tetragonal ScLu2Co2 (P4/mbm) | ML-DFT-r2SCAN | C_abs/V of a small sphere in water (700–1350 nm) 4.21 μm²/μm³
monoclinic Mg8Pd2Zn (C2/m) | ML-DFT-r2SCAN | C_abs/V of a small sphere in water (700–1350 nm) 2.64 μm²/μm³
NiAuCu (Cm) | ML-DFT-r2SCAN | C_abs/V of a small sphere in water (700–1350 nm) 4.37 μm²/μm³
monoclinic YVZn2Mo3P2 (C2) | ML-DFT-r2SCAN | C_abs/V of a small sphere in water (700–1350 nm) 3.63 μm²/μm³
orthorhombic MgTi3Al2Sn3 (Pmm2) | ML-DFT-r2SCAN | C_abs/V of a small sphere in water (700–1350 nm) 4.53 μm²/μm³
tetragonal SrRh2Ge2 (I4/mmm) | ML-DFT-r2SCAN | C_abs/V of a small sphere in water (700–1350 nm) 6.91 μm²/μm³
monoclinic Ti14Co10Ge2Mo3Ir2 (C2/m) | ML-DFT-r2SCAN | C_abs/V of a small sphere in water (700–1350 nm) 3.47 μm²/μm³
hexagonal YZn2Sn (P63/mmc) | ML-DFT-r2SCAN | C_abs/V of a small sphere in water (700–1350 nm) 3.67 μm²/μm³
Mn2VAl3 (P4/mmm) | ML-DFT-r2SCAN | C_abs/V of a small sphere in water (700–1350 nm) 4.94 μm²/μm³
rhombohedral La4GaMgAu2 (R-3m) | ML-DFT-r2SCAN | C_abs/V of a small sphere in water (700–1350 nm) 5.62 μm²/μm³
monoclinic Hf3Cu3Os4Rh2 (C2/m) | ML-DFT-r2SCAN | C_abs/V of a small sphere in water (700–1350 nm) 3.89 μm²/μm³
tetragonal TaNbNiIr (P4mm) | ML-DFT-r2SCAN | C_abs/V of a small sphere in water (700–1350 nm) 3.88 μm²/μm³